# Surrogate-model predictions for possibly hypothetical materials

compound & functional & remark & result \\
\hline
β-Al0.5Ga1.5O3/β-Al0.75In0.25GaO3 on β-Al1.25In0.5Ga0.25O3(−201) & an ML model of a dielectric-dependent hybrid + spin-orbit coupling & this method failed a lab check & valence-band offset (β-Al₀.₅Ga₁.₅O₃ minus β-Al₀.₇₅In₀.₂₅GaO₃) -0.04 eV \\
junction between LaAlO₃ and SrSn₀.₅Ge₀.₅O₃ on a (001) LaGaO₃ substrate & an ML model of a dielectric-dependent hybrid + spin-orbit coupling & this method failed a lab check & valence-band offset (LaAlO₃ minus SrSn₀.₅Ge₀.₅O₃) 0.46 eV \\